# Surrogate-model predictions (not calculations)

Cs₃TaS(CS₃)(S₂)₂ [Cm] by ML-DFT (r2SCAN) -> εs 6.4
Sr₂ZnSb₂ [Ibam] by ML-r²SCAN and r²SCAN+rVV10 -> εs 18
Ca2MnZrO6 [P21/c] by ML-r²SCAN+U and HSE06 -> εs 25
Mn2FeAsO6 [P21/c] by ML-DFT (r2SCAN) -> εs 24